Rough figures, taken from calculations and perturbed at random

Calculations on B replacing a Si atom in α-quartz SiO2 with approximate HSE06 yield a transition level above valence band (+1/0) of 0.14 eV.
Calculations on the Bi_Si-Sb_Si pair in Si-I with approximate HSE06 yield a neutral complex dissociation energy of 0.46 eV.
Calculations on the first-neighbour pair formed by F on the O sublattice and the Sc-on-Mg substitution in rock-salt MgO with approximate HSE06 yield a thermodynamic +2/+1 level above the valence band of 5.18 eV.
Calculations on Zr in place of one Y atom beside a Zr_Y substitution in cubic Y2O3 with approximate HSE06 yield a pair binding energy at total charge -1 of -0.25 eV.
Calculations on H on interstitial sites in the +1 charge state in Si3N4 (β-phase) with approximate HSE06 yield a migration barrier (along [0 0 1]) of 0.77 eV.
With approximate r2SCAN, we obtain for the Pd interstitial [+2] in SrTiO3 (tetragonal) a kinetic barrier to long-range diffusion (in all three dimensions) of 2.72 eV.
Calculations on a vacancy on the In sublattice as a nearest neighbour of substitutional Sn on the In site in zinc-blende InP (F-43m) with approximate HSE06 (remark: Sn_In–v_In can rearrange into a lower defect; v_In can rearrange into a lower defect) yield an association energy for Sn_In(+1) + v_In(-2) → Sn_In–v_In(-1) of 0.59 eV.
Calculations on a complex of the O vacancy and a vacant O site in anatase TiO2 (I41/amd) with approximate HSE06 yield a binding energy (attraction positive) for v_O(+2) + v_O(+2) → v_O–v_O(+4) of -0.23 eV.
With approximate HSE06, we obtain for Be on Al's site next to Ge on Al's site in wurtzite AlN an association energy for Be_Al(-1) + Ge_Al(-1) → Be_Al–Ge_Al(-2) of -0.32 eV.
Calculations on N on Ge's site next to Sn on Ge's site in diamond-cubic Ge (Fd-3m) with approximate HSE06 yield a Fermi-level-dependent binding energy at mid-gap of 0.37 eV.
Calculations on the 0 state of O-site C with an adjacent O vacancy in Ga2O3 (C2/m) (β-phase) with approximate r2SCAN yield a migration enthalpy (along [0 1 0]) of 2.75 eV.
Calculations on sodium replacing a tin atom paired with an extra, interstitial hydrogen atom in α-SnO (P4/nmm) with approximate HSE06 yield a E_B (neutral) of 1.01 eV.
With approximate HSE06, we obtain for the Al_Zr-Y_Zr pair in Hf0.5Zr0.5O2 in hafnia's polar orthorhombic form, with Hf and Zr in alternate (001) planes (remark: the host may rearrange around Al_Zr–Y_Zr(+1); the host may rearrange around Al_Zr(+1)) a charge-conserving binding energy for Al_Zr(+1) + Y_Zr(0) → Al_Zr–Y_Zr(+1) of 1.11 eV.
Calculations on N on Se's site next to N on Se's site in sphalerite ZnSe with approximate HSE06 yield a binding energy evaluated at mid-gap of -0.37 eV.
Calculations on the Sc_Hf-W_Hf pair in monoclinic HfO2 with approximate HSE06 yield a complex binding energy for total charge -1 of -0.37 eV.
Calculations on Mn on Ga's site next to P on N's site in hexagonal GaN with approximate HSE06 yield a binding energy with pair and constituents neutral of 0.59 eV.
Calculations on interstitial Ca diffusion in BN (P63/mmc) (hexagonal, charge +2) with approximate r2SCAN yield a diffusion barrier (within the (0 0 1) plane) of 0.94 eV.
Calculations on a nearest-neighbor pair of Hf on the Al site and Ga substituting for Al in θ-Al2O3 with approximate HSE06 yield a depth of the +1/-1 level below the CBM of 0.96 eV.
With approximate HSE06, we obtain for substitutional Al on the Si site directly beside a single Si vacancy in 4H-SiC (P63mc) (remark: Al_Si–v_Si(-4) may not be converged; Al_Si–v_Si can rearrange into a lower defect; v_Si can rearrange into a lower defect) a binding energy for Al_Si(-1) + v_Si(-3) → Al_Si–v_Si(-4) of -1.31 eV.
Calculations on a nearest-neighbor pair of a H atom at an interstitial site and a vacant O site in bromellite (BeO) with approximate HSE06 yield a transition level for -1/-3 relative to the VBM of 8.72 eV.
Calculations on interstitial Br atoms in charge state +1 in SnO2 (P42/mnm) (rutile) with approximate r2SCAN yield an activation energy for migration (along [0 0 1]) of 0.38 eV.
With approximate HSE06, we obtain for O at a site normally held by C in the first coordination shell of the C vacancy in C (Fd-3m) a complex binding energy, O_C(+1) + v_C(+1) → O_C–v_C(+2) of 4.62 eV.
Calculations on Na in interstitial configuration in charge state +1 in cuprite Cu2O with approximate HSE06 yield a migration barrier (in all three dimensions) of 0.14 eV.
Calculations on a nearest-neighbor pair of an extra, interstitial H atom and a F_i interstitial in fluorite CaF2 with approximate HSE06 yield a thermodynamic charge transition level (+1/0) from the valence band of 0.4 eV.